These calculated values have been blurred a little, so none is exact.

In the approximate HSE06 (Ansatz, unrelaxed) description of the indium dopant replacing silicon at site 3 of atomic plane 2 (coordinated by 4 Si) at the interface between silicon and amorphous Ti0.33Si0.67, sample 4, the electron barrier height shift is 0.6 eV.
Based on approximate r2SCAN (VASP, relaxed), the electron barrier height shift for P for Ge in the film (site 6, with 7 Ti, 1 Ge and 1 Si as neighbours) at a contact of amorphous Ti0.50(Si,Ge)0.50 on Si0.5Ge0.5, sample 4 is estimated at -0.05 eV.
The short answer is that the approximate r2SCAN (VASP, unrelaxed, k points: 4) electron barrier height shift for a substitutional As dopant on the Si site with 7 Ti and 2 Si neighbours (site 3) in an amorphous Ti0.50(Si,Ge)0.50 contact layer on Si0.5Ge0.5 (sample 2) is about 0.05 eV.
The electron barrier height shift for the boron dopant replacing silicon at site 2 of atomic plane 3 (coordinated by 4 Si) at the interface between silicon and amorphous Hf0.50Si0.50, sample 1, according to approximate r2SCAN (Ansatz, on VASP's structure, k points: 4, spin orbit: False), is 0.5 eV.
We consider wide sample 6 of the Si/amorphous Ti0.50Si0.50 interface with Sb in place of Si at site 5 of layer 1 (surrounded by 1 Ti and 4 Si), for which the approximate r2SCAN (VASP, relaxed, force limit: 0.01) electron barrier height shift is -0.12 eV.
Question: For wide sample 9 of the Si/amorphous Ti0.50Si0.50 interface with As in place of Si at site 2 of layer 1 (surrounded by 1 Ti and 4 Si), what is the electron barrier height shift in approximate HSE06+SOC? Answer: about -0.14 eV.
As for substitutional Al on Si site 5 (7 Ti and 1 Si neighbors) in the film of the amorphous Ti0.50Si0.50/Si contact (sample 9), the electron barrier height shift with approximate HSE06+SOC comes out at 0.0 eV.
Q: What is the approximate r2SCAN (Ansatz, on VASP's structure) electron barrier height shift for substitutional P on Si site 2 (2 Ti and 3 Si neighbors) in layer 2 of the a-Ti0.50Si0.50/Si interface (sample 14)? A: -0.05 eV.
The predicted electron barrier height shift for the In-for-Si substitution at plane 4, site 8 (4-fold coordinated by Si) in wide sample 9 of the a-Ti0.50Si0.50-on-Si contact, using approximate HSE06+SOC, is 0.38 eV.
Evaluating the electron barrier height shift for C for Si in the film (site 2, with 4 Ti and 4 Si as neighbours) at a contact of amorphous Ti0.50Si0.50 on Si, sample 3 with approximate r2SCAN (Ansatz, unrelaxed) gives 0.10 eV.
At the approximate HSE06+SOC level, the electron barrier height shift for S for Si in plane 1 (site 1, with 2 Ti and 3 Si as neighbours) at a contact of amorphous Ti0.33Si0.67 on Si, sample 1 is about -0.20 eV.
The approximate HSE06+SOC data give the electron barrier height shift for Sn in a void on the film side of the a-Ti0.50Si0.50/Si interface (wide sample 7, site 2, coordinated by 3 Ti and 6 Si) as 0.09 eV.
The approximate HSE06+SOC value of the electron barrier height shift for the aluminum dopant replacing silicon at site 4 of atomic plane 4 (coordinated by 4 Si) at the interface between silicon and amorphous Ti0.50Si0.50, sample 9 is 0.8 eV.
